Surrogate-model predictions

Task: estimate the ML-predicted HSE06 result for the P_Si-Se_C pair in 4H-SiC (remark: shallow levels aren't counted).
Answer: 0/-1 level relative to the VBM 3.13 eV

Q: What does ML-predicted HSE06 give for a Hf vacancy beside a Re_Hf substitution in monoclinic HfO2 (remark: shallow levels aren't counted)?
A: The CBM-referenced depth of ε(-2/-3) is 2.03 eV.

Task: estimate the ML-estimated HSE06 result for substitutional Mn on the Al site as a nearest neighbour of the Mo-on-Al substitution in α-Al2O3.
Answer: charge-conserving binding energy for Mn_Al(+1) + Mo_Al(+2) → Mn_Al–Mo_Al(+3) -0.3 eV